Surrogate-model predictions

[ML-r2SCAN+rVV10] NaI (110) [Fm3̄m] with a Ta₅N₆ (0001) [P6₃/mcm] overlayer (remark: this method failed a lab check: work of separation): ideal work of separation = 0.9 J m-2
[ML-r2SCAN+rVV10] LaPO₄ (010) covered by Cu (001) (remark: this method failed a lab check: a work of adhesion's change between two substrates): ideal work of separation = 0.7 J m-2